Compound & Theory & Remark & Separation work [J m⁻²] \\
\hline
stack of two ZrVS$_{4}$ monolayers & ML-r2SCAN+rVV10 & this method failed a lab check & 0.318 \\
stack of two CuTe$_{2}$Cl monolayers & ML-r2SCAN+rVV10 & this method failed a lab check & 0.329 \\
stack of two Pd$_{2}$SbTe$_{2}$ monolayers & ML-r2SCAN+rVV10 & this method failed a lab check & 0.591 \\
bilayer TaOBr2 & ML-r2SCAN+rVV10 & this method failed a lab check & 0.234 \\
stack of two Nb$_{3}$SI$_{7}$ monolayers & ML-r2SCAN+rVV10 & this method failed a lab check & 0.256 \\
bilayer Hf2PS2 & ML-r2SCAN+rVV10 & this method failed a lab check & 0.324 \\
stack of two TaF$_{4}$ monolayers & ML-r2SCAN+rVV10 & this method failed a lab check & 0.444 \\
stack of two PdS$_{2}$ monolayers & ML-r2SCAN+rVV10 & this method failed a lab check & 0.400 \\
bilayer ScHI & ML-r2SCAN+rVV10 & this method failed a lab check & 0.246 \\
stack of two NiPTe$_{3}$ monolayers & ML-r2SCAN+rVV10 & this method failed a lab check & 0.317 \\
stack of two CuTe$_{2}$Br monolayers & ML-r2SCAN+rVV10 & this method failed a lab check & 0.314 \\
stack of two TaPdTe$_{4}$ monolayers & ML-r2SCAN+rVV10 & this method failed a lab check & 0.372 \\
stack of two RhBr$_{3}$ monolayers & ML-r2SCAN+rVV10 & this method failed a lab check & 0.227 \\
bilayer Nb2PtS6 & ML-r2SCAN+rVV10 & this method failed a lab check & 0.352 \\
bilayer TiBr & ML-r2SCAN+rVV10 & this method failed a lab check & 0.251 \\
stack of two Ta$_{3}$Br$_{8}$ monolayers & ML-r2SCAN+rVV10 & this method failed a lab check & 0.238 \\
bilayer SrHCl & ML-r2SCAN+rVV10 & this method failed a lab check & 0.374 \\
stack of two IrSe$_{2}$ monolayers & ML-r2SCAN+rVV10 & this method failed a lab check & 0.612 \\
stack of two NiSeO$_{3}$ monolayers & ML-r2SCAN+rVV10 & this method failed a lab check & 0.344 \\
stack of two Na$_{2}$TeO$_{3}$ monolayers & ML-r2SCAN+rVV10 & this method failed a lab check & 0.327 \\
stack of two NiSb$_{2}$Te$_{4}$ monolayers & ML-r2SCAN+rVV10 & this method failed a lab check & 0.368 \\
As$_{2}$S$_{3}$ bilayer (space group No. 2) & ML-r2SCAN+rVV10 & this method failed a lab check & 0.261 \\
stack of two CaThI$_{6}$ monolayers & ML-r2SCAN+rVV10 & this method failed a lab check & 0.232 \\
stack of two Ta$_{2}$O monolayers & ML-r2SCAN+rVV10 & this method failed a lab check & 0.537 \\
stack of two Nb$_{4}$Au$_{2}$PdSe$_{12}$ monolayers & ML-r2SCAN+rVV10 & this method failed a lab check & 0.347 \\
stack of two CaI$_{2}$ monolayers & ML-r2SCAN+rVV10 & this method failed a lab check & 0.163 \\
bilayer PbBi2S4 & ML-r2SCAN+rVV10 & this method failed a lab check & 0.280 \\
stack of two InCl$_{3}$ monolayers & ML-r2SCAN+rVV10 & this method failed a lab check & 0.170 \\
stack of two Fe$_{3}$S$_{4}$ monolayers & ML-r2SCAN+rVV10 & this method failed a lab check & 0.381 \\
bilayer TlSeTe3 & ML-r2SCAN+rVV10 & this method failed a lab check & 0.378 \\
stack of two TaTe$_{2}$ monolayers & ML-r2SCAN+rVV10 & this method failed a lab check & 0.413 \\
stack of two HfNbBr$_{4}$ monolayers & ML-r2SCAN+rVV10 & this method failed a lab check & 0.239 \\